| formula | symmetry | method | result |
|---|---|---|---|
| monoclinic MgCl$_6$ | C2/m | ML-r2SCAN+rVV10 | m$_h$ 2.52 m₀ |
| orthorhombic Ba$_3$CrN$_4$ | Pmn2$_1$ | ML-DFT (r2SCAN) | m$_h$ 1.77 m₀ |
| monoclinic C$_{10}$H$_{15}$V$_3$O$_4$ | P2$_1$ | ML-r2SCAN+rVV10 | m$_h$ 18.9 m₀ |
| triclinic HBaB$_5$O$_9$ | P1 | ML-DFT (r2SCAN) | m$_h$ 8.2 m₀ |
| monoclinic LaBr$_2$Cl | P2$_1$/m | ML-r2SCAN+rVV10 | m$_h$ 1.77 m₀ |
| triclinic Ba$_6$Mn$_5$Tc$_3$GeO$_{22}$ | P1 | ML-r2SCAN+U | m$_h$ 8.1 m₀ |
| triclinic GeH$_{24}$PbC$_8$ | P$\bar{1}$ | ML-r2SCAN+rVV10 | m$_h$ 3.6 m₀ |
| Cd7HfN6 | Ibam | ML-DFT (r2SCAN) | m$_h$ 1.01 m₀ |
| triclinic Y$_2$CaPtO$_6$ | P1 | ML-DFT (r2SCAN) | m$_h$ 3.9 m₀ |
| orthorhombic MoSi$_2$O$_7$ | Cccm | ML-r2SCAN+U | m$_h$ 3.8 m₀ |
| Ba3Sr3MgSnS9 | Cmc21 | ML-r2SCAN+rVV10 | m$_h$ 1.93 m₀ |
| monoclinic BaMg$_3$Si$_4$O$_{12}$ | C2 | ML-DFT (r2SCAN) | m$_h$ 8.2 m₀ |
| P4H5GdF2O7Se | P21/c | ML-r2SCAN+rVV10 | m$_h$ 5.6 m₀ |
| CsKBr2F4 | R-3m | ML-DFT (r2SCAN) | m$_h$ 5.4 m₀ |
| monoclinic Ba$_2$HfSnO$_6$ | P2$_1$/c | ML-r2SCAN+U | m$_h$ 2.74 m₀ |
| tetragonal As$_2$PIr$_3$Se$_3$ | I4$_1$/acd | ML-DFT (r2SCAN) | m$_h$ 0.41 m₀ |
| monoclinic CdZn$_2$S$_3$ | Cc | ML-r2SCAN+rVV10, without spin-orbit coupling, averaged at 300 K, over all directions | direction-averaged hole mass 0.92 m₀ |
| C7H6ClNO5 | P21 | ML-r2SCAN+rVV10 | m$_h$ 9.4 m₀ |
| triclinic CsRbVAgTe$_2$Se$_2$ | P$\bar{1}$ | ML-r2SCAN+rVV10 | m$_h$ 1.22 m₀ |
| SnNO | P21/c | ML-r2SCAN+rVV10 | m$_h$ 0.84 m₀ |
| monoclinic Ba$_2$Cu$_4$SiP$_4$S$_{14}$ | Pm | ML-DFT (r2SCAN) | m$_h$ 2.41 m₀ |
| trigonal NaMnCrCl$_6$ | P$\bar{3}$1c | ML-r2SCAN+U+rVV10 | m$_h$ 9.6 m₀ |
| BaCaCu4F16 | P2/c | ML-DFT (r2SCAN) | m$_h$ 15.0 m₀ |
| CaMn2Nb2Ni3O12 | C2/c | ML-r2SCAN+U | m$_h$ 4.2 m₀ |